Estimated by a model fitted to DFT

Calculations on Br on O's site next to Ta on Sn's site in rutile SnO2 with ML-predicted HSE06 yield a binding energy (positive if they attract) (Br_O(+3) + Ta_Sn(+1) → Br_O–Ta_Sn(+4)) of -0.83 eV. Calculations on a vacancy left by a missing O atom directly beside a vacant O site in monoclinic ZrO2 (P21/c) with ML-HSE06 yield a binding energy associated with v_O(0) + v_O(+1) → v_O–v_O(+1) of 0.2 eV. Calculations on one In atom in place of a host C atom next to the N-on-C substitution in 4H-SiC (P63mc) with ML-HSE06 yield a binding energy (attraction positive) for In_C(+1) + N_C(+1) → In_C–N_C(+2) of 0.1 eV. With surrogate HSE06, we obtain for In on Ca's site next to Y on Ca's site in α-CaF2 an energy gain upon In_Ca(+1) + Y_Ca(+1) → In_Ca–Y_Ca(+2) of -0.29 eV. With ML-HSE06, we obtain for C on O's site next to K on Hf's site in baddeleyite-type HfO2 a binding energy (positive if they attract) (C_O(+6) + K_Hf(-1) → C_O–K_Hf(+5)) of 3.74 eV. Calculations on Al substituting for Si immediately neighbouring one Nb atom in place of a host Si atom in quartz (SiO2) (P3221) with ML-estimated HSE06 yield a binding energy evaluated at mid-gap of 1.14 eV. With ML-HSE06, we obtain for B on In's site next to interstitial Cl in zinc-blende InP a binding energy for all-neutral constituents of 0.55 eV. With estimated HSE06, we obtain for Si on the Ga site next to a Be interstitial in α-GaN a defect-pair binding energy for Si_Ga(+1) + Be_i(+2) → Si_Ga–Be_i(+3) of -0.97 eV. Calculations on a complex of a single N atom replacing Te and interstitial Mn at nearest-neighbour separation in zinc-blende ZnTe with surrogate HSE06 yield a complex binding energy for total charge 0 of 1 eV. Calculations on an interstitial Cu atom next to one Na atom in place of a host Ge atom in quartz-type GeO2 with surrogate HSE06 yield a binding energy for Na_Ge(0) + Cu_i(+1) → Na_Ge–Cu_i(+1) of 2.53 eV. With estimated HSE06, we obtain for Sr on Ti's site next to interstitial K in anatase TiO2 a reaction energy gain for Sr_Ti(-2) + K_i(+1) → Sr_Ti–K_i(-1) of 0.29 eV. With ML-HSE06, we obtain for the H_i defect as a nearest neighbour of one Lu atom in place of a host In atom in InGaZnO4 (P2/m) (an ordered alloy) a fixed-charge binding energy (q = +1) of 0.19 eV. With ML-predicted HSE06, we obtain for a complex of Zr in place of one W atom and Zr at a W site in 2H-WSe2 (P63/mmc) a binding energy of the pair in charge state 0 of 0.33 eV. Calculations on the B_Hf-Fe_Zr complex in Hf0.5Zr0.5O2 in hafnia's polar orthorhombic form, with Hf and Zr in alternate (001) planes with estimated HSE06 yield a charge-conserving binding energy for B_Hf(+2) + Fe_Zr(+1) → B_Hf–Fe_Zr(+3) of 0.42 eV. Calculations on O at a site normally held by Ge with P occupying one Ge site as its nearest neighbour in zinc-blende SiGe (an ordered alloy) with estimated HSE06 yield a binding energy (positive if they attract) (O_Ge(+1) + P_Ge(+1) → O_Ge–P_Ge(+2)) of 0.09 eV. Calculations on the 1NN complex of F substituting for O with one C atom in place of a host Al atom in theta-Al2O3 (C2/m) with estimated HSE06 yield a binding energy (positive if they attract) (Fermi level at mid-gap) of 0.29 eV. Calculations on a F interstitial paired with interstitial Li in bulk 2H-WS2 with estimated HSE06 yield a binding energy of the neutral pair of 2.16 eV. Calculations on Li on Ga's site next to interstitial Co in monoclinic Ga2O3 with ML-HSE06 yield a binding energy of the complex formed via Li_Ga(-1) + Co_i(+2) → Li_Ga–Co_i(+1) of 2.19 eV. Calculations on Na replacing a Ga atom paired with a V_Ga vacancy in zinc-blende GaSb with ML-estimated HSE06 yield a neutral binding energy of 1.04 eV. With ML-estimated HSE06, we obtain for Te occupying one O site as a nearest neighbour of Ga substituting for In in bixbyite In2O3 a pair binding energy at total charge +4 of 1.21 eV. Calculations on an interstitial K atom as a nearest neighbour of one Cl atom in an interstitial position in MgO (Fm-3m) with ML-HSE06 yield a pair binding energy at total charge +1 of 0.22 eV. Calculations on the C_Zn-F_O complex in wurtzite ZnO with ML-HSE06 yield a complex binding energy for total charge +3 of -0.21 eV. Calculations on the Ge_C substitutional defect as a nearest neighbour of the Li_i defect in cubic diamond (C) with surrogate HSE06 yield a binding energy (positive if they attract) (Ge_C(0) + Li_i(+1) → Ge_C–Li_i(+1)) of 0.27 eV. With ML-estimated HSE06, we obtain for an Ag_Si substitution next to a Se atom occupying a Si site in diamond cubic Si (Fd-3m) a pair binding energy (Ag_Si(-1) + Se_Si(+1) → Ag_Si–Se_Si(0)) of 2.13 eV.